All values below are estimates from a machine-learned model of what the named method would give, not calculations or measurements. Some random noise has been added.

With estimated HSE, the binding energy of the complex (neutral pair from neutral constituents, energy released on pairing) for interstitial Ta paired with interstitial Cl in Si is 0.5 eV.
If estimated HSE is used for a pair made of Fe incorporated on the Si sublattice and H incorporated on the Ge sublattice in zinc blende SiGe (chemically ordered alloy), the resulting pair binding energy (positive = bound) for neutral defects is 1.8 eV.
For Ni_i-Bi_Ge in Ge, the Eb for neutral pair from neutral constituents (positive if bound) expected from estimated HSE is about 0.6 eV.
In the estimated HSE description of Au_i–B_Ge in α-Ge, the E_bind for neutral pair from neutral constituents (isolated defects minus complex) is 0.8 eV.
As for interstitial B trapped by a vacancy decorated with one Te on adjacent substitutional sites in diamond cubic Si (Fd-3m), the interstitial trapping energy (energy before capture minus energy after, neutral charge states throughout) with estimated HSE comes out at about 6.3 eV.
The predicted neutral-interstitial binding energy for Ge containing the H_i defect attached to a vacancy with two Sn on neighbouring lattice sites, using estimated HSE, is 2.2 eV.
